Estimates, from a fitted model

For each compound: ML-estimated forbidden gap [eV]; ML-estimated highest optical phonon frequency [wavenumbers]
CrSr3Se6, 0.91 294
KInSn2S5.94O0.06, 2.25 390
K0.9Tl0.1Cd4Ga5Se12, 2.20 276
Ca0.75Ba0.25Se, 3.62 212
Na1.92Li0.08O3, 2.30 947
SrSiAg2Se4, 1.60 402
KErP4O11.95Fe0.05, 5.01 1252
Mn2BaClF5, 6.03 463
Ga2Se2O, 2.67 662
CaSc1.6Y0.4S4, 2.41 374
B0.7Y0.3TaO4 (C2/c), 4.61 1226
Cd12Si17(B4O29)2 (P-4), 5.33 1217
MgTbCsTe3, 2.07 217
Ga1.032In0.688As0.26S3, 2.72 429
Cu1.95ZnGe0.148Si0.222Sn0.64Se4, 1.22 359
CsEuGeO4, 3.37 795
In0.3Ga0.7Sb (F-43m, #216), 0.48 219
Tl0.2K0.8I, 4.05 105
In0.9Bi0.1Ag1.75Sb5.75Se11, 0.90 219
Cs3Er0.6Tl0.4Cl6, 4.10 290
Sc2HgS4, 1.68 370
CsF0.05Cl0.95, 8.11 123
RhTbBa2Se5, 1.08 237
K2.85Rb0.15Sb, 1.11 137
Sc5Ba4CsTe12, 1.06 246
ZrTi2S6, 0.90 366
Hg3Bi2S2Br8, 2.76 288
Mg0.8Ba0.2PdF4, 2.90 585
TeBr2 (Pmmm, #47), 1.86 221
RbPbBr1.46Cl1.54, 2.83 185
CsRb2HoZnTe4, 2.25 193
Ba0.9899Sc0.0101O, 4.21 157